ThSiS4 [I41/a], Th_i migration, ion charge: 3, path: the easiest by ML-HSE06 on a learned potential's paths → diffusion energy barrier 1.8 eV
amorphous Si44Ta44Ti12 oxynitride with 30% N by ML-r²SCAN (remark: a learned potential made the glass) → formation energy per atom (ΔEf) -2.3 eV atom⁻¹